{"compound": "AuCu₃Mg₂", "space_group": "Cmmm, no. 65", "method": "ML-DFT (r2SCAN)", "R at λ = 450 nm [%]": 60}
{"compound": "Ca2NiWO6", "space_group": "P21/c", "method": "ML-r²SCAN+U", "logarithmic derivative of the magnetic moment with respect to volume": 0.0}
{"compound": "O₄Pd₃Sn", "space_group": "Pm3̄n, no. 223", "method": "ML-DFT (r2SCAN)", "wavelength at the reflectance minimum [nm]": 520}
{"compound": "SiPS", "space_group": "C2/m", "method": "ML-DFT (r2SCAN)", "cohesive energy per atom [eV atom⁻¹]": 4.1}